A machine-learned model estimated all of the following values to approximate the stated functional; they are not calculations or measurements. Some random noise has been added.

ML-predicted r2SCAN | N occupying one Si site at the interface of SiGe(001) with an overlayer of TaSn2 (remark: an idealized interface) | interfacial segregation energy (energy at the preferred interface site, taking the semiconductor interior as zero) | about -2.0 eV
Within ML-predicted r2SCAN, the segregation energy (negative when the best interface site is more stable than a site inside the semiconductor) for the La/Si(111) interface with an interstitial vanadium atom (remark: an idealized interface) comes to about -1.0 eV.
ML-predicted r2SCAN puts the segregation energy per dopant atom for Fe at an interstitial site at the plane of contact between ZrGe (FeB type) and Si(001) (remark: an idealized interface) at -2.60 eV.
We consider an extra W atom between lattice sites at the interface that Si(001) forms with TiPt3 (relaxed from COD 1539263) (remark: an idealized interface), for which the ML-predicted r2SCAN minimum segregation energy (interface minus semiconductor interior, at the most favourable site) is -1.6 eV.
According to ML-predicted r2SCAN, the interface segregation energy for Cl at an interstitial site placed at the Ir (fcc)-on-Si(111) interface (remark: an idealized interface) equals about -2.8 eV.
Going by ML-predicted r2SCAN, the interfacial segregation energy (energy at the preferred interface site, taking the semiconductor interior as zero) for an interstitial Pt atom placed at the HfRh3 (relaxed from COD 1537856)-on-Si(111) interface (remark: an idealized interface) should be -2.94 eV.
For the Hf interstitial at the SiGe(110) face beneath a layer of LaGe (remark: an idealized interface), the dopant segregation energy (best interface site relative to the semiconductor interior, negative if the interface is preferred) at the ML-predicted r2SCAN level of theory is -1.7 eV.
Next is In occupying one Si site at the interface of amorphous Ta0.7La0.3O2.2 on Si(001) (remark: an idealized interface; a learned potential made the glass), where ML-predicted r2SCAN puts the segregation energy (minimum dopant energy over interface sites minus its energy within the semiconductor) at 0.19 eV.
This section concerns an interface between LaGe (relaxed from COD 7222537) and Si(001) containing one Co atom in an interstitial position (remark: an idealized interface), whose bulk-to-interface transfer energy (dopant energy at the best interface site minus that in the semiconductor) in ML-predicted r2SCAN is -1.8 eV.
Density functional theory with ML-predicted r2SCAN puts the solute segregation energy (energy with the dopant at its preferred interface site less that with it in the semiconductor) for Sb on the Si sublattice at the buried interface of Li-covered Si(001) (remark: an idealized interface) at -2.7 eV.
Within ML-predicted r2SCAN, the bulk-to-interface segregation energy for Be at a site normally held by Si in the interfacial region of YSi/SiGe(110) (remark: an idealized interface) comes to about -1.07 eV.
What does ML-predicted r2SCAN give for the segregation energy (negative when the best interface site is more stable than a site inside the semiconductor) of H at an interstitial site at the interface of PtGa2 on Si(111) (remark: an idealized interface)? -1.2 eV.
